Rb21Ge5O4(100) surface (space group I-4)
functional: ML-r²SCAN
electron work function: 1.95 eV